{"formula": "La2Ru2Zn", "sg": "C2/c, #15", "xc": "ML-r²SCAN", "volume-normalized absorption cross section of a small nanosphere in water (700–1350 nm) [μm²/μm³]": 3.91}
{"formula": "MnZr3N4", "sg": "I4/mmm", "xc": "ML-r²SCAN", "volume-normalized absorption cross section of a small nanosphere in water (700–1350 nm) [μm²/μm³]": 6.32}
{"formula": "Ni3Zn2Nb2", "sg": "R-3m, #166", "xc": "ML-r²SCAN", "volume-normalized absorption cross section of a small nanosphere in water (700–1350 nm) [μm²/μm³]": 4.36}
{"formula": "Sr2Au2Hg", "sg": "P4/mbm, #127", "xc": "ML-r²SCAN+rVV10", "volume-normalized absorption cross section of a small nanosphere in water (700–1350 nm) [μm²/μm³]": 6.71}
{"formula": "NbCrSn2S8", "sg": "P-3m1, #164", "xc": "ML-r²SCAN+rVV10", "volume-normalized absorption cross section of a small nanosphere in water (700–1350 nm) [μm²/μm³]": 2.88}
{"formula": "Ca2AgIrS6", "sg": "Fm-3m, #225", "xc": "ML-r²SCAN", "volume-normalized absorption cross section of a small nanosphere in water (700–1350 nm) [μm²/μm³]": 12.7}
{"formula": "BaZn5Cu14", "sg": "P-6m2", "xc": "ML-r²SCAN", "volume-normalized absorption cross section of a small nanosphere in water (700–1350 nm) [μm²/μm³]": 2.28}
{"formula": "Hf4Pd3Al", "sg": "P4/mmm", "xc": "ML-r²SCAN", "volume-normalized absorption cross section of a small nanosphere in water (700–1350 nm) [μm²/μm³]": 4.93}
{"formula": "Ba2Ti7P8W3", "sg": "Cc, #9", "xc": "ML-r²SCAN", "volume-normalized absorption cross section of a small nanosphere in water (700–1350 nm) [μm²/μm³]": 5.36}
{"formula": "CaBa2Sc", "sg": "P4/mmm", "xc": "ML-r²SCAN", "volume-normalized absorption cross section of a small nanosphere in water (700–1350 nm) [μm²/μm³]": 7.96}
{"formula": "MgZn17In", "sg": "R3m", "xc": "ML-r²SCAN", "volume-normalized absorption cross section of a small nanosphere in water (700–1350 nm) [μm²/μm³]": 1.44}
{"formula": "HoCo6Ge4", "sg": "P-6m2, #187", "xc": "ML-r²SCAN", "volume-normalized absorption cross section of a small nanosphere in water (700–1350 nm) [μm²/μm³]": 4.65}
{"formula": "La2CoGa2", "sg": "P-1", "xc": "ML-r²SCAN", "volume-normalized absorption cross section of a small nanosphere in water (700–1350 nm) [μm²/μm³]": 5.01}
{"formula": "LaSb4Te8", "sg": "F-43m, #216", "xc": "ML-r²SCAN+rVV10", "volume-normalized absorption cross section of a small nanosphere in water (700–1350 nm) [μm²/μm³]": 1.97}
{"formula": "Pt2CuAu", "sg": "R-3m, #166", "xc": "ML-r²SCAN", "volume-normalized absorption cross section of a small nanosphere in water (700–1350 nm) [μm²/μm³]": 3.47}
{"formula": "La2CoIr3Si4", "sg": "P-4m2, #115", "xc": "ML-r²SCAN", "volume-normalized absorption cross section of a small nanosphere in water (700–1350 nm) [μm²/μm³]": 5.84}